# Output of a DFT surrogate (not calculations)

Calculations on Si26H20B2F8N8Pd in P-1 with ML-r2SCAN+rVV10 yield a density of states effective mass of holes of 4.5 m0.
Calculations on Sn2H3SeBO3Cl2 in P-1 with ML-r2SCAN+rVV10 yield a predicted dE_g^dir/d ln V of 2.56 eV.
With ML-r2SCAN, we obtain for Rh2Zn3Sn2 in Pnma a volume-normalised absorption cross-section of a small spherical particle in water over 700–1350 nm of 6.41 μm²/μm³.
Calculations on RuPtSb4 in P2_1/c with ML-r2SCAN yield a lowest principal unscreened plasma frequency of 1.34 eV.